# Estimates from a network trained on simulations (not first-principles results)

In0.4375Al0.5625As0.4375P0.5625/InP on Zn0.625Cd0.375Se(001)
functional: ML-HSE06+SOC
remark: this method failed a lab check
conduction-band offset (InP minus In$_{0.4375}$Al$_{0.5625}$As$_{0.4375}$P$_{0.5625}$): -0.43 eV

GaP$_{0.875}$As$_{0.125}$/GaSb heterostructure, strained to GaAs (001)
functional: ML-HSE06+SOC
remark: this method failed a lab check
conduction-band offset (GaSb minus GaAs$_{0.125}$P$_{0.875}$): 0.08 eV

Zn$_{0.625}$Mg$_{0.375}$O/Zn$_{0.75}$Cd$_{0.25}$O heterostructure, strained to ZnO (0001)
functional: ML-HSE06+SOC
remark: this method failed a lab check
conduction-band offset (Cd$_{0.25}$Zn$_{0.75}$O minus Mg$_{0.375}$Zn$_{0.625}$O): -1.08 eV

Ga$_{0.625}$In$_{0.375}$P/GaSb$_{0.1875}$As$_{0.8125}$ heterostructure, strained to GaSb (001)
functional: ML-HSE06+SOC
remark: this method failed a lab check
conduction-band offset (GaAs$_{0.8125}$Sb$_{0.1875}$ minus In$_{0.375}$Ga$_{0.625}$P): -0.23 eV

Hg$_{0.5625}$Cd$_{0.4375}$S$_{0.75}$Se$_{0.25}$/ZnTe$_{0.6875}$S$_{0.3125}$ heterostructure, strained to InP (110)
functional: ML-HSE06+SOC
remark: this method failed a lab check
conduction-band offset (ZnS$_{0.3125}$Te$_{0.6875}$ minus Hg$_{0.5625}$Cd$_{0.4375}$S$_{0.75}$Se$_{0.25}$): 1.40 eV

In0.25Ga0.75As0.4375P0.5625/In0.0625Al0.9375As on InP(001)
functional: ML-HSE06+SOC
remark: this method failed a lab check
conduction-band offset (In$_{0.0625}$Al$_{0.9375}$As minus In$_{0.25}$Ga$_{0.75}$As$_{0.4375}$P$_{0.5625}$): 0.32 eV

AlN/Ga$_{0.9375}$In$_{0.0625}$N heterostructure, strained to In$_{0.0625}$Ga$_{0.9375}$N (0001)
functional: ML-HSE06+SOC
remark: this method failed a lab check
conduction-band offset (In$_{0.0625}$Ga$_{0.9375}$N minus AlN): -1.51 eV

MgSe/In0.3125Ga0.6875As0.75Sb0.25 on AlAs(110)
functional: ML-HSE06+SOC
remark: this method failed a lab check
conduction-band offset (In$_{0.3125}$Ga$_{0.6875}$As$_{0.75}$Sb$_{0.25}$ minus MgSe): -0.53 eV

In$_{0.375}$Ga$_{0.625}$As$_{0.125}$Sb$_{0.875}$/AlSb heterostructure, strained to InAs$_{0.375}$P$_{0.625}$ (001)
functional: ML-HSE06+SOC
remark: this method failed a lab check
conduction-band offset (AlSb minus In$_{0.375}$Ga$_{0.625}$As$_{0.125}$Sb$_{0.875}$): 0.38 eV

Ge$_{0.125}$Si$_{0.875}$/Sn$_{0.0625}$Ge$_{0.9375}$ heterostructure, strained to Si (001)
functional: ML-HSE06+SOC
remark: this method failed a lab check
conduction-band offset (Ge$_{0.9375}$Sn$_{0.0625}$ minus Si$_{0.875}$Ge$_{0.125}$): 0.29 eV

In$_{0.6875}$Ga$_{0.3125}$As$_{0.625}$P$_{0.375}$/InP$_{0.8125}$As$_{0.1875}$ heterostructure, strained to InP (001)
functional: ML-HSE06+SOC
remark: this method failed a lab check
conduction-band offset (InAs$_{0.1875}$P$_{0.8125}$ minus In$_{0.6875}$Ga$_{0.3125}$As$_{0.625}$P$_{0.375}$): 0.14 eV

Hg0.5Mg0.5Se/CdS0.5625Se0.4375 on ZnTe(001)
functional: ML-HSE06+SOC
remark: this method failed a lab check
conduction-band offset (CdS$_{0.5625}$Se$_{0.4375}$ minus Hg$_{0.5}$Mg$_{0.5}$Se): 0.15 eV

Si$_{0.46875}$Ge$_{0.5}$Sn$_{0.03125}$/Ge$_{0.78125}$Si$_{0.21875}$ heterostructure, strained to Si (001)
functional: ML-HSE06+SOC
remark: this method failed a lab check
conduction-band offset (Si$_{0.21875}$Ge$_{0.78125}$ minus Si$_{0.46875}$Ge$_{0.5}$Sn$_{0.03125}$): 0.12 eV

InP/Ga$_{0.0625}$Al$_{0.9375}$As heterostructure, strained to GaAs (110)
functional: ML-HSE06+SOC
remark: this method failed a lab check
conduction-band offset (Al$_{0.9375}$Ga$_{0.0625}$As minus InP): 0.30 eV

InP/Zn$_{0.5625}$Cd$_{0.4375}$S$_{0.9375}$Te$_{0.0625}$ heterostructure, strained to AlAs (001)
functional: ML-HSE06+SOC
remark: this method failed a lab check
conduction-band offset (Zn$_{0.5625}$Cd$_{0.4375}$S$_{0.9375}$Te$_{0.0625}$ minus InP): 0.05 eV

Ge$_{0.625}$Si$_{0.375}$/Ge$_{0.90625}$Si$_{0.09375}$ heterostructure, strained to Ge (110)
functional: ML-HSE06+SOC
remark: this method failed a lab check
conduction-band offset (Si$_{0.09375}$Ge$_{0.90625}$ minus Si$_{0.375}$Ge$_{0.625}$): 0.05 eV